# Machine-learning estimates (not calculations)

With ML-r2SCAN+rVV10 with HSE06 band edges, we obtain for AuCu3-type TmIn3(100)/orthorhombic Rb2PtS2(001) (remark: this method failed a lab check; 4f levels left out) an electron barrier of 1.4 eV.